Estimates, from a fitted model

Columns: ML-estimated band-gap energy [electron-volts]; ML-estimated Debye characteristic temperature [K]; ML-estimated enthalpy of formation [eV per atom]
Rb3AgMo2S8, 1.98 171 -0.9
CsTbGe5O12, 4.77 381 -2.3
K2Sn3Pt2Br6Cl6, 2.17 128 -1.1
cubic Mg0.8Ca0.2S [Fm-3m, cubic], 4.64 490 -1.9
NaCrIr2S6, 0.85 272 -0.71
DyClS, 3.53 227 -2.5
Mg0.6Hg0.4Se, 1.66 190 -0.9
KGe2N3, 3.29 555 -0.39
Sr4Bi4.8Sb1.2Se13, 0.58 192 -1.0
PbMo0.68W0.32O4, 3.44 234 -1.8
tetragonal BiI0.4OCl0.6 [P4/nmm, tetragonal], 2.04 174 -1.2
Ba3Er2SiTe6S2, 1.50 175 -1.6
Sb2Te1.95S0.05Se, 0.35 178 -0.16
Pr1.9Ce0.1O3, 4.25 355 -3.7
KLaGeSe4, 2.46 177 -1.3
Ca3Hg4Mo5O17, 2.07 312 -2.0